La1 Zn1(1 0 0) slab (Cmcm, orthorhombic)
functional: ML-r2SCAN meta-GGA
work function: 2.76 eV